These calculated values have been blurred a little, so none is exact

Q: What does approximate HSE06 give for selenium substituting for silicon paired with zinc on the silicon site in diamond cubic Si?
A: The (+1/0) level measured from the valence band maximum is 0.12 eV.

Q: What does approximate HSE06 give for the first-neighbour pair formed by Cl substituting for O and the Cl_O substitutional defect in α-Al2O3 in R-3c (remark: the host may rearrange around Cl_O(-1))?
A: The binding energy (positive if they attract) (Cl_O(-1) + Cl_O(+1) → Cl_O–Cl_O(0)) is 1.34 eV.

Q: What does approximate HSE06 give for Si on the Ga site paired with the Ga vacancy in wurtzite GaN in P63mc?
A: The binding energy (positive if they attract) (Si_Ga(+1) + v_Ga(0) → Si_Ga–v_Ga(+1)) is 0.55 eV.

Q: What does approximate HSE06 give for the C_N-C_N pair in β-Si3N4?
A: The binding energy of the 0 complex is 2.03 eV.

Task: estimate the approximate HSE06 result for Al atom at an interstitial site in the +3 charge state in diamond.
Answer: hopping barrier for long-range diffusion (in all three dimensions) 2.21 eV

Task: estimate the approximate HSE06 result for the +2 state of W atom at an interstitial site in Hf0.5Zr0.5O2 in hafnia's polar orthorhombic form, with Hf and Zr in alternate (001) planes.
Answer: rate-limiting migration barrier (along [0 0 1]) 2.93 eV

Q: What does approximate HSE06 hybrid DFT give for the complex formed by a vanadium dopant on a Si site and a P dopant on a Si site in 4H-SiC?
A: The binding energy of the complex (EF at the CBM, energy released on pairing) is 0.24 eV.

Q: What does approximate r2SCAN give for magnesium migration by the interstitial mechanism in ZnSe in F-43m (zinc-blende, charge +2)?
A: The migration barrier (in all three dimensions) is 0.87 eV.

Q: What does approximate HSE06 give for the first-neighbour pair formed by a single Hf atom replacing Al and a single Ca atom replacing Al in w-AlN?
A: The binding energy with the Fermi level at the conduction band's bottom is -0.01 eV.

Q: What does approximate r2SCAN give for the Al_Cu–V_Cu complex in Cu in Fm-3m (fcc)?
A: The kinetic barrier to long-range diffusion (in all three dimensions) is 0.5 eV.

Q: What does approximate HSE06 give for sulfur in place of one germanium atom paired with tin at a germanium site in germanium?
A: The energy lowering upon pairing, S_Ge(+1) + Sn_Ge(0) → S_Ge–Sn_Ge(+1) is 0.48 eV.

Q: What does approximate r2SCAN give for C atom at an interstitial site carrying total charge +4 in LaAlO3 in R-3c (rhombohedral)?
A: The migration energy (within the (0 0 1) plane) is 1.74 eV.